Surrogate-model predictions

formula  method  remark  work of separation [J/m²]
Fd-3m Y<sub>2</sub>Ti<sub>2</sub>O<sub>7</sub> (110)/Amm2 BaTiO<sub>3</sub> (010)  ML-estimated r2SCAN+rVV10  -  1.05
Al(001) on N-ended Ti3AlN(111) (antiperovskite structure)  ML-estimated r2SCAN+rVV10  this method has passed no lab check, and failed one on pairs that react  2.4
Pm-3m LaSn<sub>3</sub> (111)/Fm-3m VN (100)  ML-estimated r2SCAN+rVV10  -  1.11
P6<sub>3</sub>/mmc Be (0001)/P-3m1 La<sub>2</sub>O<sub>3</sub> (0001)  ML-estimated r2SCAN+rVV10  this method failed a lab check: work of separation  1.36
Im-3m K (100)/P4/mmm NbIr (110)  ML-estimated r2SCAN+rVV10  -  1.09
I4<sub>1</sub>md NbAs (001)/P6<sub>3</sub>/mmc ScAl<sub>3</sub>C<sub>3</sub> (0001)  ML-estimated r2SCAN+rVV10  this method failed a lab check: work of separation  2.48
P-3m1 Sb<sub>2</sub>Te (0001)/R-3 ZnTiO<sub>3</sub> (0001)  ML-estimated r2SCAN+rVV10  this method failed a lab check: work of separation  0.41
Pnma BaCu<sub>2</sub>S<sub>2</sub> (101)/P-3m1 CaZn<sub>2</sub>As<sub>2</sub> (0001)  ML-estimated r2SCAN+rVV10  -  0.84